Estimates, from a fitted model

# ML-estimated highest optical phonon frequency [cm⁻¹]
ReAuB2 (space group P4/mmm), 700
AlAgH₂CO₅, 3000
Cl₄Ge₆O₂ (space group P2₁/c), 660
CsKMoO4, 910
KCl₀.₇₁Br₀.₂₉, 160
O₅WZn₂, 930
I₂SeSn₂, 160
Ba₃CaSm₆Te₁₃, 170